Approximate values from a learned model for known or invented materials

| crystal | symmetry | theory | elastic constant (C33) [GPa] |
|---|---|---|---|
| Na4BeP2 | R-3m | ML-r2SCAN+rVV10 | 61 |
| intermetallic V3Mo2Rh | Cmmm, orthorhombic | ML-r2SCAN | 399 |
| V3CoAl3Ge2 (vanadium cobalt aluminum germanide) | P-62m, hexagonal | ML-r2SCAN | 212 |
| intermetallic NiPt5Bi | P4/mmm, tetragonal | ML-r2SCAN | 234 |
| intermetallic HfRhPt4 | C2/m, monoclinic | ML-r2SCAN | 385 |
| HfReSnC (hafnium rhenium tin carbide) | P-3m1, trigonal | ML-r2SCAN | 290 |
| Ta2Ag2Al2C (tantalum silver aluminum carbide) | P-3m1, trigonal | ML-r2SCAN | 227 |
| USi2 | P6/mmm | ML-r2SCAN | 165 |
| RbV(SO4)2 | P21, monoclinic | ML-r2SCAN+U | 45 |
| Nd2O2S | P-3m1 | ML-r2SCAN | 193 |
| Mn3SbS8 | R-3m, rhombohedral | ML-r2SCAN+rVV10 | 29 |
| SrAg4P2 | R-3m | ML-r2SCAN+rVV10 | 112 |
| intermetallic Ba2LaAl2Bi4 | C2/m, monoclinic | ML-r2SCAN+rVV10 | 56 |
| Ba2Fe3O3Se2 | Pbam | ML-r2SCAN | 133 |
| Y2CoAgC (yttrium cobalt silver carbide) | P4/mmm, tetragonal | ML-r2SCAN | 287 |
| HoTi3Sb6P2Ru8 | P-6 | ML-r2SCAN | 286 |
| BaZn4O5 (barium zinc oxide) | P3m1, trigonal | ML-r2SCAN | 179 |
| MoAu11Al | P-3m1 | ML-r2SCAN | 192 |
| Ca2NiV2O9 (calcium nickel vanadium oxide) | P-1, triclinic | ML-r2SCAN+U | 134 |
| CrGeTe3 | P21/m, monoclinic | ML-r2SCAN+rVV10 | 43 |
| YReC4 | I4mm | ML-r2SCAN | 461 |
| CaNi2S4 (calcium nickel sulfide) | P21/m, monoclinic | ML-r2SCAN | 97 |
| NiSi3P3 | P21 | ML-r2SCAN | 198 |
| intermetallic Y5BaAl3 | P-62m, hexagonal | ML-r2SCAN | 80 |